Machine-learning estimates, not calculations

Bi<sub>12</sub>SiO<sub>20</sub>(110) with a Pt(110) overlayer by ML-predicted r2SCAN+rVV10 (remark: this method failed a lab check: work of separation) -> work per unit area to separate the interface into two free surfaces 1.54 J/m2
R-3 ZnGeO3(0001) on P63mc CdSe(0001)B by ML-predicted r2SCAN+rVV10 -> work per unit area to separate the interface into two free surfaces 0.78 J/m2
RuAl(100) with a VTc(100) overlayer by ML-predicted r2SCAN+rVV10 -> work per unit area to separate the interface into two free surfaces 8.75 J/m2
Fm-3m ThSe(100) on P-3m1 TiSe2(0001) by ML-predicted r2SCAN+rVV10 -> work per unit area to separate the interface into two free surfaces 1.49 J/m2
TiW(100) [bcc (100)] with a Ru(0001) overlayer by ML-predicted r2SCAN+rVV10 -> work per unit area to separate the interface into two free surfaces 5.09 J/m2
Fe(110) on top of SrSnO<sub>3</sub>(001) by ML-predicted r2SCAN+rVV10 (remark: this method failed a lab check: a work of adhesion's change between two substrates) -> reversible work per unit area to separate the interface into two free surfaces 2.5 J/m2
AgGaTe<sub>2</sub>(110) with a Pb(100) overlayer by ML-predicted r2SCAN+rVV10 (remark: this method failed a lab check: work of separation) -> work per unit area to separate the interface into two free surfaces 0.5 J/m2
Pnnm NiSb2(101) on P42/m PdS(101) by ML-predicted r2SCAN+rVV10 (remark: this method failed a lab check: work of separation) -> work per unit area to separate the interface into two free surfaces 1.14 J/m2
CrSb(0001) with a PtSi(011) overlayer by ML-predicted r2SCAN+rVV10 -> work per unit area to separate the interface into two free surfaces 1.99 J/m2
I41/amd Sn(100) on Pmmn Ag3Sn(100) by ML-predicted r2SCAN+rVV10 -> work per unit area to separate the interface into two free surfaces 1.26 J/m2
Sr<sub>4</sub>P<sub>2</sub>O(110) with a Cu(100) overlayer by ML-predicted r2SCAN+rVV10 (remark: this method failed a lab check: work of separation) -> work per unit area to separate the interface into two free surfaces 0.98 J/m2
P-3m1 Ta2C(01-11) on P4/mmm NbRu(101) by ML-predicted r2SCAN+rVV10 -> work per unit area to separate the interface into two free surfaces 4.44 J/m2
Sr(001) on top of Y-terminated YB<sub>2</sub>(11−21) by ML-predicted r2SCAN+rVV10 (remark: this method has passed no lab check, and failed one on pairs that react) -> reversible work per unit area to separate the interface into two free surfaces 1.05 J/m2
K(110) with an YPt<sub>2</sub>(111) overlayer by ML-predicted r2SCAN+rVV10 -> work per unit area to separate the interface into two free surfaces 1.42 J/m2
Ta<sub>2</sub>AlC(0001) with a ScB<sub>12</sub>(110) overlayer by ML-predicted r2SCAN+rVV10 -> work per unit area to separate the interface into two free surfaces 5.02 J/m2
SrMg(111) with a V<sub>2</sub>B<sub>3</sub>(010) overlayer by ML-predicted r2SCAN+rVV10 -> work per unit area to separate the interface into two free surfaces 2.43 J/m2
MoP(0001) with a Cd(0001) overlayer by ML-predicted r2SCAN+rVV10 -> work per unit area to separate the interface into two free surfaces 2.63 J/m2
AlWO<sub>4</sub>(20-1) with a Na(110) overlayer by ML-predicted r2SCAN+rVV10 (remark: this method failed a lab check: work of separation) -> work per unit area to separate the interface into two free surfaces 1.66 J/m2
Pm-3n W(100) on Immm Ti3B4(001) by ML-predicted r2SCAN+rVV10 -> work per unit area to separate the interface into two free surfaces 4.6 J/m2
Ti<sub>5</sub>Te<sub>4</sub>(100) with a Ga(111) overlayer by ML-predicted r2SCAN+rVV10 -> work per unit area to separate the interface into two free surfaces 0.8 J/m2
AlB2-type YSi<sub>2</sub>(11-20) with a Ru<sub>2</sub>Si(100) overlayer by ML-predicted r2SCAN+rVV10 -> work per unit area to separate the interface into two free surfaces 4.78 J/m2
Pm-3m YAg(110) on C2/m SrBi2O4(100) by ML-predicted r2SCAN+rVV10 (remark: this method failed a lab check: work of separation) -> work per unit area to separate the interface into two free surfaces 1.15 J/m2
CsPbF<sub>3</sub>(110) with an InNbO<sub>4</sub>(010) overlayer by ML-predicted r2SCAN+rVV10 -> work per unit area to separate the interface into two free surfaces 0.82 J/m2
TiAl(101) on top of β-silicon nitride-structured Si<sub>3</sub>N<sub>4</sub>(10−10) by ML-predicted r2SCAN+rVV10 (remark: this method failed its lab check) -> reversible work per unit area to separate the interface into two free surfaces 3.05 J/m2